crystal  space group  theory  ΔEf [eV atom⁻¹]
O5Ti2Y  No. 201  ML-r2SCAN  -3.44
Mo2ReW  No. 225  ML-r2SCAN  0.04